ML estimates for known or invented materials.

| compound | space group | case | method | result |
|---|---|---|---|---|
| Ta3GeC2S2 | P63/mmc | (11-20) surface | ML-DFT (r2SCAN) | work function Φ 4.3 eV |
| SiO7N2 | Fmmm | - | ML-r2SCAN+rVV10 | predicted band gap Eg 3.0 eV |